Task: estimate the ML model of a dielectric-dependent hybrid + spin-orbit coupling result for the Ba₀.₅Pb₀.₅Hf₀.₅Sn₀.₅O₃/AgTaO₃ interface, pseudomorphic on BaSn₀.₅Ge₀.₅O₃(001) (remark: this method failed a lab check).
Answer: band offset CBM(second layer) − CBM(first layer) -0.94 eV

Q: What does an ML model of a dielectric-dependent hybrid + spin-orbit coupling give for the SrSnO₃/Na₀.₅K₀.₅TaO₃ interface, pseudomorphic on Ba₀.₅Ca₀.₅Hf₀.₂₅Sn₀.₇₅O₃(001) (remark: this method failed a lab check)?
A: The band offset CBM(second layer) − CBM(first layer) is -0.01 eV.